Estimates, from a fitted model

Columns: ML-estimated volume per atom [Å³]; ML-estimated energy of formation [eV/atom]; ML-estimated Debye temperature [kelvin]
H7P2PrSe7: 19.86, -0.40, 180
F4HNSb2: 15.30, -1.66, 210
Br11Eu5: 31.3, -2.37, 160
TlNa2La6Cl3O (C2/c): 28.2, -1.58, 190
Lu4Si6Zn5: 17.72, -0.52, 360
Br3C4GaHf4N2: 17.24, -1.11, 250
Au3Pt9Si5: 14.91, -0.48, 230
Fe2Li8O7 (P21/c): 9.85, -2.04, 630
KBe10Sb6As: 18.69, -0.13, 310
BF2LiO: 9.93, -3.02, 500
B5H2LaS10: 19.72, -0.70, 260
GdTiGa: 21.5, -0.53, 300
CF2MnO3Pb: 12.67, -1.99, 300
C6H18O6P3S6Yb: 12.65, -0.64, 250
Ho2Mo2N3: 13.39, -1.18, 430
O9Si3SnSr: 13.19, -2.97, 540